Ca2YNi4Ge2 (P-1) by ML-r2SCAN → minimum unscreened plasma energy over polarizations 1.72 eV
Ca2Rh5Zn2Bi (P4/mbm) by ML-r2SCAN → minimum unscreened plasma energy over polarizations 2.90 eV
Y4Pd12In (Im-3m) by ML-r2SCAN → minimum unscreened plasma energy over polarizations 3.00 eV
Mn3Zn2 (Ibam) by ML-r2SCAN → minimum unscreened plasma energy over polarizations 2.87 eV
YZn4Cu5BiPb2 (P4/mmm) by ML-r2SCAN → minimum unscreened plasma energy over polarizations 3.59 eV
AgCu5Mg6 (Immm) by ML-r2SCAN → minimum unscreened plasma energy over polarizations 7.87 eV
VIr2 (I4/mmm) by ML-r2SCAN → minimum unscreened plasma energy over polarizations 4.27 eV
Pt4Zn3Al (I4/mmm) by ML-r2SCAN → minimum unscreened plasma energy over polarizations 6.09 eV
Al2Zn2IrRh (P-62m) by ML-r2SCAN → minimum unscreened plasma energy over polarizations 4.80 eV
Ca2Rh4Ti3 (Cmce) by ML-r2SCAN → minimum unscreened plasma energy over polarizations 2.13 eV
Ni2AuSn2P2 (R-3m) by ML-r2SCAN → minimum unscreened plasma energy over polarizations 4.14 eV
Rh5Mg6 (Immm) by ML-r2SCAN → minimum unscreened plasma energy over polarizations 4.13 eV